ML estimates for real and hypothetical materials:

ML-DFT-r2SCAN gives Mn3Mo on amorphous Al2O3 (remark: a learned potential made the glass) an ideal work of separation with unrelaxed surfaces of 2.24 J m-2.

ML-DFT-r2SCAN predicts that largely disordered La3Mo/a-Al2O3 (remark: a learned potential made the glass) has an ideal work of separation with unrelaxed surfaces of 3.60 J m-2.

ML-DFT-r2SCAN gives Ta3Ni/a-ZrO2 (remark: a learned potential made the glass) an ideal work of separation with unrelaxed surfaces of 3.59 J m-2.

ML-DFT-r2SCAN gives Bi3Mn/a-HfO2, with 7 O/nm² at the interface (remark: a learned potential made the glass) an ideal work of separation with unrelaxed surfaces of 2.41 J m-2.

ML-DFT-r2SCAN gives Mn3Al/a-SiO2 (remark: a learned potential made the glass) an ideal work of separation with unrelaxed surfaces of 0.84 J m-2.

ML-DFT-r2SCAN predicts that SbZr/a-Al2O3 (remark: a learned potential made the glass) has an ideal work of separation with unrelaxed surfaces of 0.89 J m-2.

ML-DFT-r2SCAN gives crystalline TaCd/a-HfO2, with 4.5 O/nm² at the interface (remark: a learned potential made the glass) an ideal work of separation with unrelaxed surfaces of 2.95 J m-2.

ML-DFT-r2SCAN gives ZrSr/a-HfO2 (remark: a learned potential made the glass) an ideal work of separation with unrelaxed surfaces of 2.70 J m-2.

ML-DFT-r2SCAN gives largely disordered NiZr/a-ZrO2 (remark: a learned potential made the glass) an ideal work of separation with unrelaxed surfaces of 4.23 J m-2.

ML-DFT-r2SCAN gives Ni3Si/a-ZrO2, with 2 O/nm² at the interface (remark: a learned potential made the glass) an ideal work of separation with unrelaxed surfaces of 2.47 J m-2.

ML-DFT-r2SCAN gives Mo3Y on amorphous Al2O3 (remark: a learned potential made the glass) an ideal work of separation with unrelaxed surfaces of 2.86 J m-2.

ML-DFT-r2SCAN predicts that largely disordered PbTa/a-HfSiO4, with 4.5 O/nm² at the interface (remark: a learned potential made the glass) has an ideal work of separation with unrelaxed surfaces of 1.18 J m-2.

ML-DFT-r2SCAN predicts that largely disordered IrNi/a-HfO2 (remark: a learned potential made the glass) has an ideal work of separation with unrelaxed surfaces of 1.84 J m-2.

ML-DFT-r2SCAN gives Be3W/a-Al2O3 (remark: a learned potential made the glass) an ideal work of separation with unrelaxed surfaces of 2.76 J m-2.

ML-DFT-r2SCAN gives RhW/a-HfO2 (remark: a learned potential made the glass) an ideal work of separation with unrelaxed surfaces of 2.35 J m-2.

ML-DFT-r2SCAN gives MgPb/a-ZrO2 (remark: a learned potential made the glass) an ideal work of separation with unrelaxed surfaces of 1.54 J m-2.

ML-DFT-r2SCAN predicts that largely disordered BaTi/a-Al2O3 (remark: a learned potential made the glass) has an ideal work of separation with unrelaxed surfaces of 3.03 J m-2.

ML-DFT-r2SCAN gives crystalline W3YN4/a-Al2O3, with 7 O/nm² at the interface (remark: a learned potential made the glass) an ideal work of separation with unrelaxed surfaces of 3.39 J m-2.

ML-DFT-r2SCAN predicts that IrZr on amorphous Al2O3 (remark: a learned potential made the glass) has an ideal work of separation with unrelaxed surfaces of 2.96 J m-2.

ML-DFT-r2SCAN gives LaV/a-Al2O3, with 7 O/nm² at the interface (remark: a learned potential made the glass) an ideal work of separation with unrelaxed surfaces of 2.52 J m-2.

ML-DFT-r2SCAN predicts that BeCa on amorphous Al2O3 (remark: a learned potential made the glass) has an ideal work of separation with unrelaxed surfaces of 2.64 J m-2.

ML-DFT-r2SCAN predicts that crystalline Ba3ScN4/a-Al2O3 (remark: a learned potential made the glass) has an ideal work of separation with unrelaxed surfaces of 2.25 J m-2.

ML-DFT-r2SCAN gives largely disordered Mn3Ba/a-HfSiO4 (remark: a learned potential made the glass) an ideal work of separation with unrelaxed surfaces of 2.34 J m-2.

ML-DFT-r2SCAN gives crystalline Ti3TaC4/a-ZrO2, with 2 O/nm² at the interface (remark: a learned potential made the glass) an ideal work of separation with unrelaxed surfaces of 3.97 J m-2.